Surrogate-model predictions

Task: estimate the estimated r2SCAN+rVV10 result for P-3m1 BaMg2As2(10-11) on R-3m NaLuS2(10-14).
Answer: interfacial work of separation 0.55 J/m^2

Q: What does estimated r2SCAN+rVV10 give for P-6m2 MoP(10-10) on Cmcm BaPd(111)?
A: The interfacial work of separation is 2.17 J/m^2.

Task: estimate the estimated r2SCAN+rVV10 result for BaS (100) (Fm-3m) covered by Ti (0001) (P63/mmc) (remark: this method failed a lab check: work of separation).
Answer: interfacial work of separation 1.33 J/m^2

Q: What does estimated r2SCAN+rVV10 give for Cu2CdSnTe4 (101) (I-42m) covered by Bi2O2Se (103) (I4/mmm)?
A: The interfacial work of separation is 0.6 J/m^2.

Task: estimate the estimated r2SCAN+rVV10 result for Ti2GaN (0001) (P63/mmc) covered by CuAl (10-1) (C2/m).
Answer: interfacial work of separation 3.93 J/m^2

Task: estimate the estimated r2SCAN+rVV10 result for I4/mmm In(001) on Pm-3m CsPbF3(100) (remark: this method failed a lab check: work of separation).
Answer: interfacial work of separation 0.37 J/m^2

Task: estimate the estimated r2SCAN+rVV10 result for Ca-terminated CaSnO3 (010) covered by Os (0001) (remark: this method failed a lab check: a work of adhesion's change between two substrates).
Answer: interfacial work of separation 1.03 J/m^2

Q: What does estimated r2SCAN+rVV10 give for LaRh2 (110) (Fd-3m) covered by Ta2C (0001) (P-3m1)?
A: The interfacial work of separation is 4.6 J/m^2.

Q: What does estimated r2SCAN+rVV10 give for TaN (10-10) (P-62m) covered by YAg (100) (Pm-3m)?
A: The interfacial work of separation is 4.1 J/m^2.

Q: What does estimated r2SCAN+rVV10 give for Ta3AlC2 (0001) (P63/mmc) covered by TiB2 (10-11) (P6/mmm)?
A: The interfacial work of separation is 4.82 J/m^2.

Q: What does estimated r2SCAN+rVV10 give for Si (100) (Fd-3m) covered by VIr3 (100) (Pm-3m) (remark: this method failed a lab check: work of separation)?
A: The interfacial work of separation is 5.85 J/m^2.

Q: What does estimated r2SCAN+rVV10 give for AuI (001) (P42/ncm) covered by CaMg2N2 (0001) (P-3m1)?
A: The interfacial work of separation is 0.35 J/m^2.

Q: What does estimated r2SCAN+rVV10 give for AgMg(110) on N-ended TaN(0001) (tungsten carbide structure) (remark: this method has passed no lab check, and failed one on pairs that react)?
A: The interfacial work of separation is 3.34 J/m^2.

Q: What does estimated r2SCAN+rVV10 give for TaAs (103) (I41md) covered by ThRh3 (100) (Pm-3m)?
A: The interfacial work of separation is 3.88 J/m^2.

Q: What does estimated r2SCAN+rVV10 give for P-3m1 Zr5Te6(10-10) on P42/mnm TaO2(110)?
A: The interfacial work of separation is 1.75 J/m^2.

Task: estimate the estimated r2SCAN+rVV10 result for Ti-terminated PbTiO3 (100) covered by RuAl (110) (remark: this method failed a lab check: a work of adhesion's change between two substrates).
Answer: interfacial work of separation 1.88 J/m^2

Task: estimate the estimated r2SCAN+rVV10 result for P4/nmm HfSiS(001) on R-3c Zr3O(10-11).
Answer: interfacial work of separation 1.69 J/m^2

Task: estimate the estimated r2SCAN+rVV10 result for LaAlO3 (10-14) (R-3c) covered by ScPtSb (110) (F-43m).
Answer: interfacial work of separation 1.26 J/m^2

Task: estimate the estimated r2SCAN+rVV10 result for Th (110) (Fm-3m) covered by ZrRh3 (110) (Pm-3m).
Answer: interfacial work of separation 4.96 J/m^2

Task: estimate the estimated r2SCAN+rVV10 result for Fm-3m Ag(111) on P-3m1 NiTe2(0001).
Answer: interfacial work of separation 1.19 J/m^2

Q: What does estimated r2SCAN+rVV10 give for Ti2N (110) covered by CoAl (110) (remark: this method has passed no lab check, and failed one on pairs that react)?
A: The interfacial work of separation is 3.2 J/m^2.

Q: What does estimated r2SCAN+rVV10 give for Pd2Ge (10-10) (P-62m) covered by TaN (100) (Fm-3m)?
A: The interfacial work of separation is 2.41 J/m^2.

Task: estimate the estimated r2SCAN+rVV10 result for TmAu (100) (Pm-3m) covered by Ni2Ge (001) (Pnma).
Answer: interfacial work of separation 3.64 J/m^2

Q: What does estimated r2SCAN+rVV10 give for HfO2 (010) (Pbca) covered by LiC (011) (Immm)?
A: The interfacial work of separation is 1.51 J/m^2.